Machine-learning estimates, not calculations

surrogate HSE06 run on quartz (SiO2) (P3221), single O interstitial directly beside the N_O substitutional defect finished: binding energy of the pair in charge state +1 = 2.53 eV
ML-HSE06 run on monoclinic HfO2 (P21/c), nearest-neighbour pair of a single Re atom replacing Hf and In occupying one Hf site finished: binding energy when E_F lies at the host's own trapped hole's level = 0.08 eV
ML-HSE06 run on zinc-blende ZnSe, F_i-Fe_i pair finished: pair binding energy (F_i(-1) + Fe_i(0) → F_i–Fe_i(-1)) = 0.26 eV
estimated HSE06 run on diamond cubic Si (Fd-3m), complex of a Pd_Si substitution and a Co atom at an interstitial site finished: fixed-charge binding energy (q = 0) = 0.97 eV
estimated HSE06 run on 4H-SiC (P63mc), iron at a silicon site paired with an O_i interstitial finished: binding energy (positive if they attract) (Fermi level at the valence band's top) = 0.77 eV
surrogate HSE06 run on crystalline InGaZnO4, with Ga and Zn ordered in rows, Be_Ga-Y_Ga complex finished: binding energy at E_F = the conduction band's bottom = 0.24 eV
ML-HSE06 run on Hf0.5Zr0.5O2 in hafnia's polar orthorhombic form, with Hf and Zr in alternate (001) planes, Te_O substitutional defect next to the V_Zr defect finished: complex binding energy for total charge +4 = 7.25 eV
ML-predicted HSE06 run on rhombohedral perovskite LaAlO3, complex of a missing O atom and a Li interstitial finished: binding energy (positive if they attract) (Fermi level at the conduction band's bottom) = 0.77 eV
ML-estimated HSE06 run on anatase TiO2 (I41/amd), vacant Ti site in the first coordination shell of In occupying one Ti site finished: binding energy of the complex formed via In_Ti(-1) + v_Ti(0) → In_Ti–v_Ti(-1) = 0.27 eV
ML-HSE06 run on α-Al2O3, substitutional Re on the Al site and the Hf-on-Al substitution side by side finished: binding energy for Hf_Al(+1) + Re_Al(+1) → Hf_Al–Re_Al(+2) = -0.17 eV
estimated HSE06 run on β-Ga2O3, Cl_O-K_Ga pair finished: binding energy of the neutral pair = 3.75 eV
ML-estimated HSE06 run on wurtzite AlN, nearest-neighbour configuration of the Fe-on-Al substitution and As on the N sublattice finished: binding energy for As_N(+2) + Fe_Al(+1) → As_N–Fe_Al(+3) = 1.21 eV